Estimates, from a fitted model

Columns: ML-estimated cell parameter a [Angstrom]; ML-estimated thermal conductivity κ [W/(cm K)]
K3Nb2Br9 (space group #194): 7.67 0.0071
BaFe2N2 (space group I4/mmm): 3.707 0.0471
C7CoN4 (space group #218): 8.51 0.107
LiAg4N2 (space group #166): 4.985 0.063
CrMn2NbO6 (space group R3): 5.367 0.0285
Mg2Cu3Ge (space group #166): 5.212 0.59
MgB1.82C0.18 (space group #191): 3.199 0.62
Zn2MnGa (space group #225): 6.085 0.177
Al17Rh10 (space group #116): 5.969 0.246
IrPr4Ru (space group #216): 12.18 0.0076
Ni0.45Mn0.55Yb2O4 (space group #227): 9.27 0.0317
CrNiPt2 (space group #123): 3.431 0.298
Li2CoSe2O (space group R-3m): 4.255 0.0225
Al0.74Co0.95Si0.248C0.062 (space group #221): 3.581 0.402
Ag5SiAs (space group P4/mmm): 5.845 0.183
NdGe1.4In0.6Pb (space group #225): 6.46 0.120
KBaBe2B2O6F (space group #163): 4.953 0.0224
Li9GdTe6 (space group I4/m): 9.59 0.0158
DyIr3B2 (space group P6/mmm): 5.677 0.156
FeI4K (space group #161): 9.50 0.0071
SmMn2Ge0.35Si1.65 (space group #139): 3.983 0.059
NdAl0.32Si1.68 (space group #141): 4.841 0.152
SmMn3V4S12 (space group #204): 8.69 0.0137
KHCl2F12 (space group #140): 8.20 0.0101